Machine-learning estimates, not calculations

Crystal, Symmetry, Case, Theory, Migration barrier [eV]
Si3N4, P63/m, "Sn migration by the interstitial mechanism, β-phase, charge +1", ML-estimated DFT (r2SCAN), 0.18
ZnTe, F-43m, "Zr migration by the interstitial mechanism, zinc-blende, charge +2", ML-hybrid DFT (HSE06), 1.54
rock salt tantalum carbide, -, vacancy-mediated germanium diffusion on the tantalum sublattice, surrogate DFT (r2SCAN), 4.45
CaF2, Fm-3m, "Ga migration by the interstitial mechanism, fluorite-type, charge +3", estimated hybrid DFT (HSE06), 1.89
anatase titanium dioxide, -, "interstitial bromine diffusion, charge state +3", ML-estimated hybrid DFT (HSE06), 1.35
rhombohedral yttrium oxyfluoride, -, "interstitial hafnium diffusion, charge state +2", ML-DFT (r2SCAN), 2.14
zinc blende ZnSe, -, "interstitial platinum diffusion, charge state 0", surrogate hybrid DFT (HSE06), 0.67
3C-silicon carbide, -, "interstitial sulfur diffusion, charge state -2", ML-hybrid DFT (HSE06), 1.91
ZrO2, P21/c, "Ca migration by the vacancy mechanism, monoclinic, on Zr's site, paired with a vacancy of Zr, charge -6", ML-estimated hybrid DFT (HSE06), 2.5
rock salt titanium carbide, -, vacancy-mediated tin diffusion on the titanium sublattice, surrogate DFT (r2SCAN), 5.19
HfO2, Pca21, "Te migration by the vacancy mechanism, polar orthorhombic, on O's site, paired with a vacancy of O, charge 0", ML-DFT (r2SCAN), 3.24
zinc blende ZnS, -, "interstitial titanium diffusion, charge state +3", ML-DFT (r2SCAN), 1.46
wurtzite beryllium oxide, -, "interstitial nitrogen diffusion, charge state +1", surrogate DFT (r2SCAN), 2.35
β-gallium(III) oxide, -, "interstitial carbon diffusion, charge state +2", surrogate DFT (r2SCAN), 1.36
rock salt zirconium nitride, -, vacancy-mediated indium diffusion on the zirconium sublattice, ML-DFT (r2SCAN), 3.89
MgO, Fm-3m, "Cl migration by the interstitial mechanism, rock-salt, charge +1", ML-estimated DFT (r2SCAN), 1.47
fcc rhodium metal, -, vacancy-mediated rhenium diffusion on the rhodium sublattice, ML-estimated DFT (r2SCAN), 2.03
zinc blende boron nitride, -, "interstitial palladium diffusion, charge state +2", ML-estimated DFT (r2SCAN), 2.11
corundum aluminum oxide, -, "interstitial iodine diffusion, charge state -1", estimated DFT (r2SCAN), 1.62
rutile tin dioxide, -, "interstitial bromine diffusion, charge state +3", estimated DFT (r2SCAN), 1.18
hcp ruthenium, -, vacancy-mediated carbon diffusion on the ruthenium sublattice, ML-DFT (r2SCAN), 1.56
zinc blende gallium antimonide, -, "vacancy-mediated niobium diffusion on the gallium sublattice, charge state -2", surrogate DFT (r2SCAN), 1.75
NiSi2, Fm-3m, "F migration by the interstitial mechanism, fluorite-type", surrogate DFT (r2SCAN), 0.71
zinc blende gallium phosphide, -, "vacancy-mediated beryllium diffusion on the gallium sublattice, charge state -4", ML-hybrid DFT (HSE06), 2.08